Estimates, from a fitted model

For each compound: ML-estimated volume per atom [Å^3]; ML-estimated melting point [K]; ML-estimated Debye temperature θ_D [K]; ML-estimated shear modulus [GPa]; ML-estimated formation enthalpy [eV/atom]
Yb3Fe5O12 = 11.75, 1924, 477, 67, -2.49
FeSbF5 = 14.74, 762, 274, 18, -2.38
Rb5S5H3O14 = 16.40, 640, 238, 10, -1.65
Ba0.99Ca0.01MoSO5F2 = 14.79, 891, 263, 18, -2.38
NaSi2BO6 = 11.03, 1396, 661, 56, -2.94
Rb3Fe5P6O24 = 13.83, 1243, 428, 36, -2.30
SrSn2Au = 26.6, 1103, 194, 22, -0.58
Sr1.6Ba0.4CoP2O8 [#14] = 13.28, 1508, 436, 40, -2.85
Ag2BeGeS4 = 19.56, 1171, 287, 25, -0.53
Mo3Sn0.92Si0.08N0.76 = 14.41, 1801, 336, 90, -0.18
SnRu6Ge6 = 15.09, 1597, 376, 90, -0.31
Li3Al2Ag = 16.07, 874, 388, 29, -0.21
Rb2Zr(BO3)2 = 13.97, 1480, 382, 35, -2.90
NaNdSbO4F = 13.38, 1711, 412, 53, -2.72
Zn7P8Ru9 = 13.93, 1529, 384, 78, -0.49
BaAg2P2O7 = 14.23, 1156, 275, 20, -2.23